ML estimates for known or invented materials (not calculations):

Calculations on PbO-SnO<sub>2</sub>-Ta<sub>2</sub>O<sub>5</sub> glass (25.5 mol% SnO<sub>2</sub> and 6.4 mol% Ta<sub>2</sub>O<sub>5</sub>, balance PbO) with ML-r²SCAN+rVV10 (remark: a learned potential made the glass) yield a formation energy of -1.76 eV/atom. With ML-r²SCAN+rVV10, we obtain for the (10-11) surface of InTaO2 [P63/mmc] a work function of 4.06 eV. Calculations on the (001) surface plane of CaBON [P2<sub>1</sub>/c, No. 14] (from the bulk band edges) with ML-r2SCAN yield an ionization energy of 5.59 eV. With ML-r2SCAN, we obtain for Ba<sub>2</sub>Sr<sub>4</sub>Pd [P2/m, No. 10] a predicted band gap of 0.00 eV. With ML-r²SCAN+rVV10 with HSE06 band edges, we obtain for orthorhombic P(010) on cubic SrTiO<sub>3</sub>(110) a valence offset (film less substrate) of 2.68 eV. With an ML model of the study of a defect (r²SCAN, against HSE06's band edges), we obtain for an interstitial H atom in magnesium silicide (Mg<sub>2</sub>Si) [Fm-3m, No. 225] (remark: further charges may be stable) a defect's formation energy in mid-gap, under the growth that favours it of 1.40 eV. Calculations on KTaO3/Ba0.5Ca0.5Sn0.75Ti0.25O3 on SrTiO3(001) with an ML model of a dielectric-dependent hybrid with spin–orbit coupling (remark: this method failed a lab check) yield a hole barrier from the first layer into the second of 0.18 eV. Calculations on β-Al0.75In0.5Ga0.75O3/β-Ga2O3 on β-Sc0.25In0.25Ga1.5O3(−201) with an ML model of a dielectric-dependent hybrid with spin–orbit coupling (remark: this method failed a lab check) yield a hole barrier from the first layer into the second of 0.21 eV.